A fitted model's guesses

ML-r²SCAN+rVV10 predicts that bilayer NiPS3 (remark: this method failed a lab check) has a work of separation of 0.276 J/m². ML-r²SCAN predicts that AlF6Li3 in No. 146 has a mean electron mass of 0.65 m_e. an ML model of a dielectric-dependent hybrid with spin–orbit coupling gives the interface of BaTi0.25Zr0.75O3 with SrTi0.25Zr0.75O3 grown on KTaO3(001) (remark: this method failed a lab check) a hole barrier from the first layer into the second of 0.10 eV. ML-r²SCAN predicts that the (013) facet of Ag33As4Mn6Sb9 in No. 38 has a work function of 4.49 eV. ML-r²SCAN+rVV10 gives amorphous B38La38Al24 oxynitride with 50% N (remark: a learned potential made the glass) a Young's modulus of 85 GPa. an ML model of a learned potential predicts that melt-quenched amorphous SiO2-Ta2O5 (molar ratio 72.6:27.4) has a density of 4.20 g/cm³. ML-r²SCAN with HSE06 band edges gives Rh2Si on O-terminated diamond(001) (remark: this method failed a lab check) an electron barrier of 3.14 eV. ML-r²SCAN+U predicts that O16Ti15 in No. 1 (remark: without LO-TO splitting) has a top optical phonon of 623 cm-1. ML-r²SCAN+rVV10 gives a MoSi2-type TaNi2(110)/cubic InP(110) stack (remark: this method failed a lab check) a work of separation of 2.46 J/m². ML-GGA-PBEsol predicts that the (20-23) facet of HgScSi in No. 194 has a surface energy of 0.95 J/m2. ML-r²SCAN+rVV10 predicts that C12H22N6O10 in No. 2 has an energy of formation of -0.50 eV/atom. ML-HSE06 with spin–orbit coupling predicts that the interface of Ge with In0.25Al0.25Ga0.5As grown on InP(110) (remark: this method failed a lab check) has an electron barrier from the first layer into the second of 0.28 eV. ML-r²SCAN with HSE06's shift gives amorphous Si86Ti14 oxide (remark: a learned potential made the glass; this method failed a lab check) a predicted Tauc gap of 5.12 eV. ML-r²SCAN gives a neutral Cr vacancy in CrThN3 in Pm-3m (Cr-rich) a defect formation energy of 3.52 eV. an ML model of a learned potential gives melt-quenched amorphous Si0.73La0.27O1.47N0.26 a density of 3.62 g/cm³. ML-r²SCAN with HSE06 band edges predicts that Li substituting for Sr in MgO6Sr2W in No. 87 (remark: further charges may be stable) has a transition level above valence band (0/-1) of 0.95 eV.